ML estimates for known or invented materials (not first-principles results)

Calculations on Mg30MnNiO32 in P21/m with ML-HSE06 yield an estimated Eg of 4.0 eV. With ML-HSE06, we obtain for C5H18N2O21Se6V3 in P1 an estimated Eg of 3.6 eV. Calculations on PaS2Br in P3m1 with ML-HSE06 yield an estimated Eg of 2.3 eV. Calculations on Sc3Rh2FeSn3 in P-62m with ML-HSE06 yield an estimated Eg of 0.0 eV. Calculations on BaAl4Te7 in Pmn21 with ML-HSE06 yield an estimated Eg of 2.3 eV. With ML-HSE06, we obtain for ZnNiPtO4 in Pmmn an estimated Eg of 2.7 eV. Calculations on KLi4InO4 in P21/c with ML-HSE06 yield an estimated Eg of 4.4 eV. With ML-HSE06, we obtain for Ba6BiAl(BO3)6 in R-3 an estimated Eg of 5.3 eV. Calculations on Sr2BeZrTe5 in Cmc21 with ML-HSE06 yield an estimated Eg of 0.7 eV. Calculations on LiPb2OsO6 in P21/c with ML-HSE06 yield an estimated Eg of 0.6 eV. With ML-HSE06, we obtain for Ni2Ta2O7 in P-1 an estimated Eg of 4.4 eV. Calculations on KIn3Se5 in P21/c with ML-HSE06 yield an estimated Eg of 2.1 eV.